## CeZrTi6O16 (Cc)
ML-r2SCAN results
low-frequency dielectric constant: 49.9

## TaTi$_2$BiO$_8$ (C2/m, #12)
ML-r2SCAN results
low-frequency dielectric constant: 81

## FeMoO3 (No. 62)
ML-r2SCAN+U and HSE06 results
low-frequency dielectric constant: 23.7

## CaMg2Nb2O8 (P21/c)
ML-r2SCAN and HSE06 results
low-frequency dielectric constant: 10.2

## MgCa$_4$S$_5$ (I$\bar{4}$, #82)
ML-r2SCAN+rVV10, with HSE06's ε∞ results
low-frequency dielectric constant: 6.7

## LaAsS$_3$ (P2$_1$/m, #11)
ML-r2SCANh results
low-frequency dielectric constant: 23.9

## Li4Cd3Cu2Sn3Sb5P3 (P1)
ML-r2SCAN results
low-frequency dielectric constant: 22.0

## VOCl (Pmmn, #59)
ML-r2SCAN+U+rVV10 and HSE06 results
low-frequency dielectric constant: 7.6

## GaBeBO$_4$ (I$\bar{4}$, #82)
ML-r2SCAN results
low-frequency dielectric constant: 7.1

## Sc$_3$BSe$_6$ (Cmc2$_1$, #36)
ML-r2SCAN and r2SCAN+rVV10 results
low-frequency dielectric constant: 16.7

## Pr$_3$SbO$_3$ (C2/m, #12)
ML-r2SCAN results
low-frequency dielectric constant: 25.1

## pyrochlore Sn$_2$Er$_2$O$_7$
ML-r2SCANh results
low-frequency dielectric constant: 18.4

## LiBaP (P$\bar{6}$m2, #187)
ML-r2SCAN results
low-frequency dielectric constant: 19.7

## MgCaAs$_3$BrO$_6$ (P$\bar{1}$, #2)
ML-r2SCAN results
low-frequency dielectric constant: 8.6

## NdCaCsTe$_3$ (Pmmn, #59)
ML-r2SCAN and r2SCAN+rVV10 results
low-frequency dielectric constant: 11.6

## Au$_3$ScO$_6$ (Fddd, #70)
ML-r2SCAN results
low-frequency dielectric constant: 13.0

## AlSiS3 (R-3)
ML-r2SCAN and r2SCAN+rVV10 results
low-frequency dielectric constant: 9.2

## NaLi5MgTe4 (R3m)
ML-r2SCAN results
low-frequency dielectric constant: 9.3

## K$_{12}$Rb$_2$Se$_7$ (P$\bar{6}$, #174)
ML-r2SCANh results
low-frequency dielectric constant: 7.4

## Cu$_6$NaCsS$_4$ (R$\bar{3}$m, #166)
ML-r2SCAN+rVV10 results
low-frequency dielectric constant: 7.9

## BaZn4SnO7 (P63mc)
ML-r2SCAN+rVV10 results
low-frequency dielectric constant: 12.7

## Pt$_2$BaO$_5$ (C2/m, #12)
ML-r2SCAN results
low-frequency dielectric constant: 11.7

## C$_{23}$H$_{32}$O$_6$ (P1, #1)
ML-r2SCAN results
low-frequency dielectric constant: 3.67

## Te2O3 (Fdd2)
ML-r2SCAN results
low-frequency dielectric constant: 18.0